Estimates for ideal, clean interfaces

Compound & Functional & Remark & Work of separation [J/m²] \\
\hline
LaCd (100) with a Cu$_{3}$Au (110) overlayer & estimated r²SCAN+rVV10 & - & 2.82 \\
Nb$_{2}$B$_{3}$ (010) with an Ag$_{3}$Sn (100) overlayer & estimated r²SCAN+rVV10 & - & 2.79 \\
AlAs (110) with a SnWO$_{4}$ (010) overlayer & estimated r²SCAN+rVV10 & - & 0.44 \\
LaAsTe (001) with an Ir$_{2}$P (110) overlayer & estimated r²SCAN+rVV10 & this method failed a lab check: work of separation & 1.69 \\
Sr$_{2}$Nb$_{2}$O$_{7}$ (010) with a Bi$_{2}$O$_{2}$Te (103) overlayer & estimated r²SCAN+rVV10 & - & 0.55 \\
BaCu$_{2}$O$_{2}$ (001) with a CuAu (001) overlayer & estimated r²SCAN+rVV10 & this method failed a lab check: work of separation & 1.74 \\
hexagonal GaN (10$\bar{1}$0) with a Cu$_{2}$ZnSnS$_{4}$ (100) overlayer & estimated r²SCAN+rVV10 & - & 0.92 \\
PtSi (011) with a ZrGe (001) overlayer & estimated r²SCAN+rVV10 & - & 2.1 \\